1. Y4Mg3Zn2Fe19 [#139]: ML-r2SCAN bulk modulus 98 GPa
2. HoP [Fm-3m]: ML-r2SCAN (remark: without LO-TO splitting) highest Γ-point phonon frequency 208 1/cm